Estimated by a model fitted to DFT

formula & symmetry & case & method & result \\
\hline
monoclinic ZrO$_2$ & - & Cu in an interstitial position paired with substitutional Ge on the Zr site & estimated HSE & E$_{bind}$ for neutral defects (positive if bound) 1.64 eV \\
α-quartz SiO$_2$ & P3$_2$21 & K in an interstitial position paired with substitutional Li on the Si site & estimated HSE & E$_{bind}$ for (Li$_\text{Si}$–K$_\text{i}$)$^{•}$ from Li$_\text{Si}^{×}$ + K$_\text{i}^{•}$ (positive if bound) 1.83 eV \\
Si$_2$N$_2$O & Cmc2$_1$ & substitutional P on the Si site paired with substitutional Cl on the O site & surrogate HSE & E$_{bind}$ for (Cl$_\text{O}$–P$_\text{Si}$)′′ from Cl$_\text{O}$′ + P$_\text{Si}$′ (positive if bound) 1.12 eV \\
corundum (Al$_2$O$_3$) & - & Fe in an interstitial position paired with substitutional Fe on the Al site & estimated HSE & E$_{bind}$ for (Fe$_\text{Al}$–Fe$_\text{i}$)$^{×}$ from Fe$_\text{Al}$′ + Fe$_\text{i}^{•}$ (positive if bound) 1.33 eV \\
cubic Y$_2$O$_3$ & - & Cl in an interstitial position paired with substitutional Al on the Y site & ML-HSE & E$_{bind}$ for (Al$_\text{Y}$–Cl$_\text{i}$)′′ from Al$_\text{Y}$′ + Cl$_\text{i}$′ (positive if bound) 0.35 eV \\
β-Ga$_2$O$_3$ & C2/m & substitutional Sn on the Ga site paired with substitutional Ca on the Ga site & ML-estimated HSE & E$_{bind}$ for neutral defects (positive if bound) 3.84 eV \\
4H-SiC & - & substitutional Zn on the C site paired with substitutional Ga on the Si site & surrogate HSE & E$_{bind}$ for Fermi energy at the valence band edge (positive if bound) 1.46 eV \\
2H-WS2 & P63/mmc & K on W's site next to Lu on W's site & ML-estimated HSE & E$_{bind}$ for (K$_\text{W}$–Lu$_\text{W}$)′′ from K$_\text{W}$′ + Lu$_\text{W}$′ (positive if bound) 0.44 eV \\
cubic BAs & F$\bar{4}$3m & substitutional In on the B site paired with substitutional Fe on the B site & surrogate HSE & E$_{bind}$ for (Fe$_\text{B}$–In$_\text{B}$)$^{•}$ from Fe$_\text{B}^{•}$ + In$_\text{B}^{×}$ (positive if bound) 0.14 eV \\
m-HfO$_2$ & - & N in an interstitial position paired with substitutional Ca on the Hf site & ML-HSE & E$_{bind}$ for (Ca$_\text{Hf}$–N$_\text{i}$)$^{•••}$ from Ca$_\text{Hf}^{×}$ + N$_\text{i}^{•••}$ (positive if bound) 1.04 eV \\
2H-MoS2 & P63/mmc & Mg on Mo's site next to a vacancy of S & ML-predicted HSE & E$_{bind}$ for (Mg$_\text{Mo}$–V$_\text{S}$)′ from Mg$_\text{Mo}$′ + V$_\text{S}^{×}$ (positive if bound) 1.24 eV \\
2H-AlN & - & substitutional Sb on the Al site paired with substitutional Mo on the Al site & ML-estimated HSE & E$_{bind}$ for (Mo$_\text{Al}$–Sb$_\text{Al}$)$^{••}$ from Mo$_\text{Al}^{×}$ + Sb$_\text{Al}^{••}$ (positive if bound) 0.22 eV \\
wurtzite GaN & P63mc & Ge on Ga's site next to Zr on Ga's site & ML-predicted HSE & E$_{bind}$ for (Ge$_\text{Ga}$–Zr$_\text{Ga}$)$^{•}$ from Ge$_\text{Ga}^{•}$ + Zr$_\text{Ga}^{•}$ + e⁻ (positive if bound) -0.38 eV \\
C & Fd$\bar{3}$m & Ni in an interstitial position paired with substitutional Sn & surrogate HSE & E$_{bind}$ for (Sn$_\text{C}$–Ni$_\text{i}$)$^{•}$ from Sn$_\text{C}^{×}$ + Ni$_\text{i}^{•}$ (positive if bound) 0.38 eV \\
α-SnO & P4/nmm & interstitial H next to interstitial Li & ML-HSE & E$_{bind}$ for (H$_\text{i}$–Li$_\text{i}$)$^{••}$ from H$_\text{i}^{•}$ + Li$_\text{i}^{•}$ (positive if bound) -0.03 eV \\
CuAu-I ordered InGaAs$_2$ & P$\bar{4}$m2 & substitutional O on the As site paired with substitutional Li on the Ga site, ordered alloy & ML-estimated HSE & E$_{bind}$ for (Li$_\text{Ga}$–O$_\text{As}$)′ from Li$_\text{Ga}$′′ + O$_\text{As}^{•}$ (positive if bound) 1.56 eV \\
zinc-blende ZnSe & F-43m & S on Se's site next to interstitial Cu & estimated HSE & E$_{bind}$ for neutral defects (positive if bound) 0.17 eV \\
zinc-blende GaAs & - & O in an interstitial position paired with substitutional Cd on the Ga site & surrogate HSE & E$_{bind}$ for (Cd$_\text{Ga}$–O$_\text{i}$)′ from Cd$_\text{Ga}$′ + O$_\text{i}^{×}$ (positive if bound) -0.04 eV \\
diamond cubic Si & - & Cu in an interstitial position paired with C in an interstitial position & ML-estimated HSE & E$_{bind}$ for Fermi energy at the valence band edge (positive if bound) 0.48 eV \\
beta-Si$_3$N$_4$ & - & vacancy on the N sublattice paired with substitutional Ga on the Si site & estimated HSE & E$_{bind}$ for neutral defects (positive if bound) 4.08 eV \\
hexagonal BN & - & substitutional Mn on the B site paired with substitutional Al on the B site & ML-predicted HSE & E$_{bind}$ for (Al$_\text{B}$–Mn$_\text{B}$)$^{•}$ from Al$_\text{B}^{×}$ + Mn$_\text{B}^{•}$ (positive if bound) 0.45 eV \\
rutile SnO$_2$ & P4$_2$/mnm & C in an interstitial position paired with substitutional Zn on the Sn site & surrogate HSE & E$_{bind}$ for (Zn$_\text{Sn}$–C$_\text{i}$)$^{•••}$ from Zn$_\text{Sn}$′ + C$_\text{i}^{••••}$ (positive if bound) 3.67 eV \\
hexagonal La$_2$O$_3$ & P$\bar{3}$m1 & Cl in an interstitial position paired with substitutional Al on the La site & ML-HSE & E$_{bind}$ for neutral defects (positive if bound) 0.65 eV \\
zinc-blende SiGe & - & substitutional Sb on the Ge site paired with substitutional Pt on the Ge site, ordered alloy & ML-predicted HSE & E$_{bind}$ for (Pt$_\text{Ge}$–Sb$_\text{Ge}$)$^{×}$ from Pt$_\text{Ge}$′ + Sb$_\text{Ge}^{•}$ (positive if bound) 0.33 eV \\